Machine-learning estimates, not calculations

surrogate DFT-HSE06 predicts that Be on Hf's site next to interstitial K in monoclinic HfO2 [P21/c] has a binding energy Eb for Be_Hf× + Kᵢ• ⇌ (Be_Hf-Kᵢ)• (positive = bound) of 1.34 eV. ML-estimated DFT-HSE06 gives the Mo-Fe pair (Mo_In–Feᵢ) in bixbyite indium sesquioxide a binding energy Eb for neutral pair from neutral constituents (positive = bound) of 0.27 eV. ML-predicted DFT-HSE06 predicts that Fe on Al's site next to In on Al's site in α-Al2O3 [R-3c] has a binding energy Eb for Fe_Al′′ + In_Al× ⇌ (Fe_Al-In_Al)′′ (positive = bound) of 0.27 eV. ML-DFT-HSE06 gives the Ti-Ti pair (Ti_C–Ti_Si) in 4H-silicon carbide a binding energy Eb for Ti_C× + Ti_Si× ⇌ (Ti_C-Ti_Si)× (positive = bound) of 0.47 eV.